Calculated results with some random noise added

approximate HSE06 gives a Mg_Zn substitution beside F in place of one O atom in crystalline InGaZnO4, with Ga and Zn ordered in rows an energy gain upon F_O(+1) + Mg_Zn(0) → F_O–Mg_Zn(+1) of 0.43 eV.
approximate HSE06 gives Al on Zr's site next to La on Hf's site in HfZrO4 (Pc) (an ordered alloy) (remark: the host may rearrange around Al_Zr–La_Hf(0)) a binding energy for all-neutral constituents of 1.33 eV.